Estimates from a network trained on simulations for materials that may not exist (not calculations).

When the junction between In$_{0.3125}$Ga$_{0.6875}$As$_{0.875}$Sb$_{0.125}$ and HgMgS (31.25% Hg) on Zn$_{0.5}$Mg$_{0.5}$S(001) is calculated with ML-HSE06 + SOC (remark: this method failed a lab check), the valence band offset E$_{v}$(In$_{0.3125}$Ga$_{0.6875}$As$_{0.875}$Sb$_{0.125}$) − E$_{v}$(Hg$_{0.3125}$Mg$_{0.6875}$S) is 1.96 eV.

We ran ML-r²SCAN+rVV10 on a Cu$_{3}$Au(111) contact to WSSe monolayer (S side down) and found that its unrelaxed work of separation W$_{sep}$ is 0.72 J/m².

We ran ML-r²SCAN+rVV10 with HSE06 band edges on a LaB$_{6}$(111) [Pm$\bar{3}$m] contact to BaAgP(10$\bar{1}$2) [P6$_{3}$/mmc], lattice match 4 (remark: this method failed a lab check) and found that its electron injection barrier is 0.43 eV.

We ran an ML model of the study of adsorption in HSE06 (starting from r²SCAN's structures) on a (001)-oriented surface of zirconia (ZrO$_{2}$) in I$\bar{4}$m2 and found that its OH adsorption energy (HSE06) is 2.05 eV.

When the CsF(100) [Fm$\bar{3}$m]/BaTiO$_{3}$(100) [P4mm] interface is calculated with ML-r²SCAN+rVV10 with HSE06 band edges, the valence band offset E$_{v}$(CsF) − E$_{v}$(BaTiO$_{3}$) is -2.09 eV.

We ran ML-r2SCAN meta-GGA on a (111)-oriented surface of Ba$_{2}$CaTeO$_{6}$ in Fm$\bar{3}$m (from the bulk band edges) and found that its VBM depth below vacuum is 3.40 eV.

We ran ML-r²SCAN+rVV10 with HSE06 band edges on a TiSi$_{2}$(010) [Fddd] contact to SiO$_{2}$(01$\bar{1}$1) [P3$_{2}$21], lattice match 4 (remark: this method failed a lab check) and found that its electron injection barrier is 3.21 eV.

When Ca3Al6Pd15C11 in P4/mmm is calculated with ML-r2SCAN meta-GGA, the predicted band gap E$_{g}$ is 0.00 eV.

We ran ML-r²SCAN with HSE06's shift on amorphous Sr57K27P10Li6 oxide (remark: a learned potential made the glass; this method failed a lab check) and found that its predicted Tauc band gap is 3.78 eV.

When VRh$_{2}$PbF$_{12}$ in Aea2 is calculated with ML-HSE06 hybrid DFT, the predicted band gap E$_{g}$ is 1.96 eV.

We ran ML-r²SCAN+rVV10 on a neutral sulfur vacancy in Cs$_{2}$Sn$_{2}$S$_{3}$ in P6$_{3}$/mmc (under sulfur-rich conditions) and found that its defect formation energy is 2.67 eV.

We ran ML-DFT (PBEsol) on Fe$_{3}$Co$_{9}$Re$_{3}$Mo in R$\bar{3}$m and found that its ρ(300 K) is 51 micro-ohm cm.

We ran ML-r²SCAN+U on MnV$_{4}$O$_{5}$ in Cmc2$_{1}$ (at 300 kelvin) and found that its k$_{L}$ (no isotope scattering) is 15.4 W/m-K.

When C$_{5}$H$_{5}$Br$_{2}$N in Pca2$_{1}$ is calculated with ML-r²SCAN+rVV10, the effective mass of electrons is 4.9 m₀.

When V$_{8}$SiTcAu in Pm$\bar{3}$m is calculated with ML-r2SCAN meta-GGA, the plasma frequency is 2.83 eV.

When antisite selenium on the mercury sublattice in MgHg$_{3}$Se$_{4}$ in Pmc2$_{1}$ is calculated with ML-HSE06 hybrid DFT (remark: further charges may be stable), the (1-/0) defect level above the top of the valence band is 1.02 eV.